Na$_{14}$Mn$_2$O$_9$ (space group P$\bar{3}$), Na diffusing interstitially, ion charge: 1, path: the easiest by ML-HSE06 on a learned potential's paths → migration barrier 0.7 eV
Li$_5$Cu$_2$Fe$_5$O$_{12}$ (space group C2), vacancy-mediated O self-diffusion, ion charge: -2, path: the easiest by ML-r²SCAN on a learned potential's paths → migration barrier 0.9 eV
CaS2 (space group Pa-3), Ca migration by the vacancy mechanism, charge: 2, path: the easiest by ML-HSE06 on a learned potential's paths → migration barrier 0.9 eV
Sr$_4$Sn$_3$TiO$_{12}$ (space group I4mm), vacancy-mediated O self-diffusion, ion charge: -2, path: the easiest by ML-HSE06 on a learned potential's paths → migration barrier 0.6 eV
Cs$_6$ZnHgTe$_5$ (space group R3m), Zn diffusing interstitially, ion charge: 2, path: the easiest by ML-r²SCAN+rVV10 on a learned potential's paths → migration barrier 0.6 eV
CsTlCeF$_6$ (space group P312), vacancy-mediated Cs self-diffusion, ion charge: 2, path: the easiest by ML-r²SCAN on a learned potential's paths → migration barrier 0.6 eV
MnAg (space group P4/mmm), Mn migration by the vacancy mechanism, path: the easiest by ML-r²SCAN on a learned potential's paths → migration barrier 0.7 eV
thallium tetrafluoroborate (space group Pnma), vacancy-mediated Tl self-diffusion, ion charge: 1, path: the easiest by ML-r²SCAN on a learned potential's paths → migration barrier 0.4 eV
iron (space group Pm$\bar{3}$n), vacancy-mediated Fe self-diffusion, path: the easiest by ML-r²SCAN on a learned potential's paths → migration barrier 0.5 eV
Ca$_3$SnO (space group Imma), Ca diffusing interstitially, ion charge: 2, path: the easiest by ML-r²SCAN on a learned potential's paths → migration barrier 0.2 eV
Ca2MgSn9 (space group P4/mmm), Mg migration by the vacancy mechanism, path: the easiest by ML-r²SCAN on a learned potential's paths → migration barrier 0.9 eV
Al$_3$Ga$_3$Re$_2$Os$_2$ (space group P4mm), vacancy-mediated Os self-diffusion, path: the easiest by ML-r²SCAN on a learned potential's paths → migration barrier 3.4 eV
HgRuO4 (space group P2/c), Hg migration by the vacancy mechanism, charge: 2, path: the easiest by ML-r²SCAN on a learned potential's paths → migration barrier 0.9 eV
CuAg (space group Pm$\bar{3}$m), Ag diffusing interstitially, path: the easiest by ML-r²SCAN on a learned potential's paths → migration barrier 0.0 eV
In2Ag3HgSeI5 (space group Pmma), Ag migration by the vacancy mechanism, charge: 1, path: the easiest by ML-r²SCAN+rVV10 on a learned potential's paths → migration barrier 0.3 eV
Sb$_2$As$_2$Se$_3$S$_3$ (space group C2/m), vacancy-mediated Se self-diffusion, ion charge: -2, path: the easiest by ML-HSE06 on a learned potential's paths → migration barrier 0.9 eV